Calculated results with some random noise added

bixbyite yttrium oxide, Ca–Al defect pair (Ca_{Y}–Al_{Y}); approximate HSE06 hybrid DFT; association energy (energy cost of separating the pair) for Al_{Y}^× + Ca_{Y}′ ⇌ (Al_{Y}–Ca_{Y})′: -0.18 eV
HfZrO4 (HZO) (Pc), vacancy–F defect pair (V_{O}–F_{O}), an ordered alloy; approximate HSE06 hybrid DFT; association energy (energy cost of separating the pair) for F_{O}^• + V_{O}^• ⇌ (F_{O}–V_{O})^••: -0.13 eV
HfO2 (Pca21), C on O's site next to Y on Hf's site; approximate HSE06 hybrid DFT; (+1/0) thermodynamic transition level above the valence band edge: 2.89 eV
alpha-alumina (R-3c), vacancy–F defect pair (V_{Al}–F_{O}); approximate HSE06 hybrid DFT (remark: the host may rearrange around F_O–v_Al(+2); the host may rearrange around v_Al(+1); v_Al can rearrange into a lower defect); association energy (energy cost of separating the pair) for F_{O}^• + V_{Al}^• ⇌ (F_{O}–V_{Al})^••: 1.08 eV
m-zirconia, Mg–Ge defect pair (Mg_{Zr}–Ge_{Zr}); approximate HSE06 hybrid DFT (remark: the host may rearrange around Ge_Zr–Mg_Zr(0)); association energy (energy cost of separating the pair) for Ge_{Zr}^× + Mg_{Zr}^× ⇌ (Ge_{Zr}–Mg_{Zr})^×: 1.29 eV
hexagonal lanthanum oxide, Y–Ge defect pair (Y_{La}–Ge_{La}); approximate HSE06 hybrid DFT; association energy (energy cost of separating the pair) for Ge_{La}^• + Y_{La}^× ⇌ (Ge_{La}–Y_{La})^•: 0.01 eV
4H-silicon carbide, vanadium substituting for Si neighboring F substituting for C; approximate HSE06 hybrid DFT; (+3/+2) thermodynamic transition level above the valence band edge: 0.16 eV
alpha-quartz silica, vacancy–P defect pair (V_{O}–P_{Si}); approximate HSE06 hybrid DFT; association energy (energy cost of separating the pair) for P_{Si}^• + V_{O}^× ⇌ (P_{Si}–V_{O})^•: 0.95 eV
wurtzite gallium nitride, vacancy–Sc defect pair (V_{N}–Sc_{Ga}); approximate HSE06 hybrid DFT; association energy (energy cost of separating the pair) for Sc_{Ga}^× + V_{N}^• ⇌ (Sc_{Ga}–V_{N})^•: 0 eV
zinc-blende indium phosphide (F-43m), interstitial B (B_{i}) diffusion, singly positive; approximate r2SCAN meta-GGA; energy barrier for three-dimensional migration: 0.32 eV
zinc-blende gallium arsenide, Si–S defect pair (Si_{Ga}–S_{As}); approximate HSE06 hybrid DFT; (+1/0) thermodynamic transition level below the conduction band edge: 0.03 eV
alpha-quartz germanium dioxide (P3121), Hf–Al defect pair (Hf_{Ge}–Al_{Ge}); approximate HSE06 hybrid DFT; association energy (energy cost of separating the pair) for EF at the CBM: -0.1 eV
h-boron nitride (P63/mmc), O–C defect pair (O_{N}–C_{N}); approximate HSE06 hybrid DFT; association energy (energy cost of separating the pair) for C_{N}^× + O_{N}^• ⇌ (C_{N}–O_{N})^•: 0.01 eV
β-gallium oxide, vacancy–Ti defect pair (V_{Ga}–Ti_{Ga}); approximate HSE06 hybrid DFT (remark: v_Ga can rearrange into a lower defect); association energy (energy cost of separating the pair) for EF at the CBM: 1.26 eV
bixbyite indium oxide (Ia-3), H–Ti defect pair (H_{i}–Ti_{In}); approximate HSE06 hybrid DFT; association energy (energy cost of separating the pair) for neutral defects: 0.38 eV
β-Si3N4 (P63/m), C on Si's site next to P on Si's site; approximate HSE06 hybrid DFT; association energy (energy cost of separating the pair) for neutral defects: 2.14 eV
diamond (carbon), Ge–Al defect pair (Ge_{C}–Al_{C}); approximate HSE06 hybrid DFT; (+1/0) thermodynamic transition level above the valence band edge: 2.18 eV
InGaZnO4 (P2/m), Cr migration by the interstitial mechanism, ordered crystalline, charge +3, unpaired electrons: 3; approximate HSE06 hybrid DFT (remark: r2SCAN's barrier changed by +0.41 eV from the smaller supercell to the larger, so it may not be converged in the cell's size); ΔEm ([0 1 0] direction): 1.46 eV
diamond cubic silicon, C–Te defect pair (C_{i}–Te_{Si}); approximate HSE06 hybrid DFT (remark: the host may rearrange around Te_Si–C_i(+1); the host may rearrange around Te_Si–C_i(0)); (+1/0) thermodynamic transition level above the valence band edge: 0.03 eV
diamond-cubic Ge (Fd-3m), Ga on Ge's site next to N on Ge's site; approximate HSE06 hybrid DFT; (−1/−2) thermodynamic transition level above the valence band edge: 0.66 eV
wurtzite aluminum nitride, Zr–Hf defect pair (Zr_{Al}–Hf_{Al}); approximate HSE06 hybrid DFT; association energy (energy cost of separating the pair) for Hf_{Al}^• + Zr_{Al}^• ⇌ (Hf_{Al}–Zr_{Al})^••: -0.59 eV
tetragonal strontium titanate, vacancy–F defect pair (V_{Ti}–F_{O}); approximate HSE06 hybrid DFT (remark: sensitive to the host's soft mode; the perfect host can distort, which the reference lacks; F_O–v_Ti can rearrange into a lower defect; v_Ti can rearrange into a lower defect); association energy (energy cost of separating the pair) for F_{O}^• + V_{Ti}′′′′ ⇌ (F_{O}–V_{Ti})′′′: 0.67 eV
periclase (magnesium oxide), H–vacancy defect pair (H_{i}–V_{Mg}); approximate HSE06 hybrid DFT; association energy (energy cost of separating the pair) for V_{Mg}′′ + H_{i}^• ⇌ (V_{Mg}–H_{i})′: 2.83 eV